# Neural-network predictions for known or invented materials

Calculations on the MgCu2/GaAs (001) interface with ML-r2SCAN with HSE06 band edges (remark: this method failed a lab check) yield an n-SBH of 0.48 eV. With ML-r2SCAN with HSE06 band edges, we obtain for TiRe on diamond(110) (remark: this method failed a lab check) an n-SBH of 4.38 eV. With ML-r2SCAN with HSE06 band edges, we obtain for the VNi2Ga/β-Ga2O3 (001) interface (remark: this method failed a lab check) an n-SBH of 0.55 eV. With ML-r2SCAN with HSE06 band edges, we obtain for Ag3Sn on ZnO(0001) (remark: this method failed a lab check) an n-SBH of -0.22 eV. Calculations on YGa on InGaP2(110) with ML-r2SCAN with HSE06 band edges (remark: this method failed a lab check) yield an n-SBH of 0.66 eV. With ML-r2SCAN with HSE06 band edges, we obtain for the TaNi2Ga/AlGaN2 (0001) interface (remark: this method failed a lab check) an n-SBH of 1.33 eV. With ML-r2SCAN with HSE06 band edges, we obtain for the YSb/AlGaN2 (10-10) interface (remark: this method failed a lab check) an n-SBH of 1.79 eV. With ML-r2SCAN with HSE06 band edges, we obtain for the YB2/In2AsP (110) interface (remark: this method failed a lab check) an n-SBH of -0.11 eV. With ML-r2SCAN with HSE06 band edges, we obtain for the Hf5Ga3/O-terminated diamond (111) interface (remark: this method failed a lab check) an n-SBH of 3.38 eV. With ML-r2SCAN with HSE06 band edges, we obtain for the LaPd5/N-terminated diamond (111) interface (remark: this method failed a lab check) an n-SBH of 0.87 eV. Calculations on NbCrN on Ge(111) with ML-r2SCAN with HSE06 band edges (remark: this method failed a lab check) yield an n-SBH of 0.54 eV. With ML-r2SCAN with HSE06 band edges, we obtain for the Ti5Te4/c-BN (001) interface (remark: this method failed a lab check) an n-SBH of 2.87 eV.